Task: estimate the ML-r²SCAN result for KBa2IO6 [R-3].
Answer: shear modulus G 29.4 GPa

Q: What does ML-r2SCAN+rVV10 give for a film of hexagonal Dy(0001) on B3 AlSb(100) (remark: this method failed a lab check)?
A: The W_sep is 2.40 J/m².